Estimates for ideal, clean interfaces

P4/mmm NbRu(111) on Pm-3m PrMg(100)
functional: ML-r2SCAN+rVV10
interfacial work of separation: 3.62 J/m²

monoclinic MoO2(100)/fcc Co(100)
functional: ML-r2SCAN+rVV10
interfacial work of separation: 2.23 J/m²

β′-TaRu(110)/cubic InSb(100)
functional: ML-r2SCAN+rVV10
remark: this method failed a lab check: work of separation
interfacial work of separation: 2.49 J/m²

cubic LuS(100)/tetragonal CoGa3(001)
functional: ML-r2SCAN+rVV10
interfacial work of separation: 1.9 J/m²

orthorhombic CaZrO3(010)/cubic Cu3TaSe4(100)
functional: ML-r2SCAN+rVV10
interfacial work of separation: 1.03 J/m²

tetragonal Ta2Si(112)/hexagonal ZnO(11-20)
functional: ML-r2SCAN+rVV10
remark: this method failed a lab check: work of separation
interfacial work of separation: 2.99 J/m²

F-43m SiC(110) on Cmcm La3TaO7(110)
functional: ML-r2SCAN+rVV10
interfacial work of separation: 1.75 J/m²

tetragonal Ni2B(110)/cubic TmAu(110)
functional: ML-r2SCAN+rVV10
interfacial work of separation: 3.64 J/m²

δ-UO3(110)/orthorhombic Ag2SO4(011)
functional: ML-r2SCAN+rVV10
interfacial work of separation: 0.97 J/m²

Co(0001) bonded to B-terminated CuAl2-type W2B(001)
functional: ML-r2SCAN+rVV10
remark: this method has passed no lab check, and failed one on pairs that react
interfacial work of separation: 4.65 J/m²

WC-type ZrTe(10-11)/rhombohedral CdCN2(01-12)
functional: ML-r2SCAN+rVV10
remark: this method failed a lab check: work of separation
interfacial work of separation: 1.65 J/m²

P-3m1 TiTe2(0001) on Im-3m Li(110)
functional: ML-r2SCAN+rVV10
interfacial work of separation: 1.52 J/m²

cubic V3Si(111)/orthorhombic SrZnO2(001)
functional: ML-r2SCAN+rVV10
remark: this method failed a lab check: work of separation
interfacial work of separation: 2.53 J/m²

tetragonal ZnSnAs2(110)/orthorhombic LaYO3(100)
functional: ML-r2SCAN+rVV10
interfacial work of separation: 1.28 J/m²

orthorhombic GdAlO3(001)/cubic C(100)
functional: ML-r2SCAN+rVV10
interfacial work of separation: 2.55 J/m²

TaN(10-10) [P-62m]/bcc Li(110)
functional: ML-r2SCAN+rVV10
interfacial work of separation: 2.98 J/m²

cubic PdCu3(110)/rhombohedral CsICl2(10-11)
functional: ML-r2SCAN+rVV10
remark: this method failed a lab check: work of separation
interfacial work of separation: 1.62 J/m²

orthorhombic SrSn(111)/rhombohedral BaTiF6(11-20)
functional: ML-r2SCAN+rVV10
remark: this method failed a lab check: work of separation
interfacial work of separation: 0.56 J/m²

hexagonal Co(0001)/thortveitite-type In2Si2O7(110)
functional: ML-r2SCAN+rVV10
remark: this method failed a lab check: work of separation
interfacial work of separation: 1.49 J/m²

CaCu5-type ThIr5(10-10)/rhombohedral PtTe(0001)
functional: ML-r2SCAN+rVV10
interfacial work of separation: 2.38 J/m²

hexagonal LaZn5(0001)/C15 HfMo2(111)
functional: ML-r2SCAN+rVV10
interfacial work of separation: 4.28 J/m²

CuPd(110) bonded to FeB-type HfSi(111)
functional: ML-r2SCAN+rVV10
remark: this method has passed no lab check, and failed one on pairs that react
interfacial work of separation: 3.58 J/m²

R-3m CdCl2(0001) on Pnma SrIn2O4(100)
functional: ML-r2SCAN+rVV10
interfacial work of separation: 0.34 J/m²

rhombohedral Bi(01-12)/δ-NbN(100)
functional: ML-r2SCAN+rVV10
interfacial work of separation: 1.04 J/m²